Predictions of a model fitted to DFT for known or invented materials

glassy indium phosphorus aluminum oxide (In₀.₅P₀.₃₂Al₀.₁₈O₁.₈₂); ML-r²SCAN with HSE06's shift (remark: a learned potential made the glass; this method failed a lab check); index of refraction at 633 nm 1.794
cesium monoxide (R3̄m, no. 166); ML-GW (G0W0@r²SCAN); estimated SOC-corrected minimum direct gap 2.94 eV
C₁₄H₁₈Br₂N₂Pd (P1̄, no. 2); ML-r²SCAN; bandgap (r2SCAN, SOC not included) 2.72 eV
GaAs/In₀.₆₂₅Al₀.₃₁₂₅Ga₀.₀₆₂₅As, pseudomorphic on GaSb(001); ML-HSE06+SOC; estimated band gap E_g of the first layer 0.252 eV
O₆SrTeZr (P312, no. 149), neutral missing O atom; ML-r²SCAN; M_tot(with vacancy) − M_tot(pristine) 0.000 μ_B
Bi₂ClGdO₄ (P4/mmm, no. 123), 300 K; ML-r²SCAN; median phonon mean free path for heat conduction 27.3 nm
CaO₂Zn(101̄4) slab (R3̄m, no. 166); ML-r²SCAN; position of filled surface states above the valence band edge 0.218 eV
ErFe₂In₂Sb₂Sc₂Si₂ (P4/nmm, no. 129); ML-r²SCAN; universal anisotropy index A^U 0.234
FRhS (C2/m, no. 12), 300 K; ML-r²SCAN+rVV10; median phonon lifetime (heat-carrying modes) 16.5 ps
FeHf₄₈Mg₁₅Pd₁₆ (Fmm2, no. 42); ML-r²SCAN; modulus of elasticity in tension 127 GPa
AsNaZn (P4/nmm, no. 129), 300 K; ML-r²SCAN; phonon thermal conductivity 2.70 W/m-K
CoMnO₆Sc₂(001) slab (P2₁/c, no. 14); ML-r²SCAN+U; position of filled surface states above the valence band edge 0.256 eV
As₂Ca₂Mg (Cmc2₁, no. 36); ML-r²SCAN+rVV10 and r²SCAN; highest longitudinal piezoelectric charge constant d 15.6 pC/N
BCsNa₂ReSi₁₇ (I4mm, no. 107); ML-r²SCAN; σ_abs/V for a small spherical nanoparticle in water at λ = 700–1350 nm 5.25 μm²/μm³
CP₃Sc₈Se₄ (P4̄3m, no. 215); ML-r²SCAN; ε″ (interband, 0.75 eV) 4.80
AlF₂H₅N₂ (P2₁/c, no. 14); ML-r²SCAN+rVV10 and r²SCAN; Froehlich coupling parameter of the electron polaron 2.46
Ag₂Au₅Pd₂Zn₃ (Imma, no. 74); ML-r²SCAN; ε″ (interband, 0.5 eV) 94
CaCr2Te4 (Fd-3m); ML-r²SCAN+SOC; conduction-band spin splitting 0.0 meV
Ac₂AgAlS₅ (P3m1, no. 156); ML-r²SCAN; average LO phonon energy 29.4 meV
Pt₅ZnZr (P4/mmm, no. 123); ML-r²SCAN; daylight transmittance of a 10 nm film 12.5 %
Pb2BiF7 (Cmc21); ML-r²SCAN; mean atomic volume 15.6 Å³/atom
Si₁₋ₓGeₓ (x = 0.96875)/Si₁₋ₓGeₓ (x = 0.5), pseudomorphic on Si₀.₇₅Ge₀.₂₅(001); ML-HSE06+SOC; estimated band gap E_g of the second layer 0.91 eV
Be2Cr2In13Te12 (Fd-3m); ML-r²SCAN; reflectance (λ = 450 nm) 48.1 %
Al₃Na₄O₁₅P₂U (P2₁/c, no. 14); ML-r²SCAN; ionic dielectric constant ε_ion 5.5